an ML model of a learned potential predicts that amorphous Ge<sub>18</sub>As<sub>5</sub>Se<sub>77</sub> has a mass per unit volume of 4.0 g/cm³. ML-r2SCAN predicts that HfMo2 on CdTe(001) has an interface energy of 0.8 J m-2.